Estimates, from a fitted model

Columns: ML-estimated formation enthalpy [eV/at.]; ML-estimated highest phonon frequency [cm⁻¹]
BiK [Fm-3m] = -0.44 122
AlCd2SbCl4 = -1.1 424
Zn2SO4 = -1.7 1086
CsGaH4 = -0.25 1811
NaCu2Te2 = -0.41 200
YTlTe2 = -1.2 150
AgPrF4 = -3.3 417
K2NaNdF6 = -3.6 471
MgH2Br2O [Pnma] = -1.5 2191
Ga7Pd3 = -0.47 242
Pb2.4Mo0.6O4 = -1.5 829
SmLaO3 = -3.8 575
GaLa2 = -0.47 144
Sr3Si4 = -0.47 412
PbZnO3 = -1.3 586
Rh5Gd3O12 = -2.1 662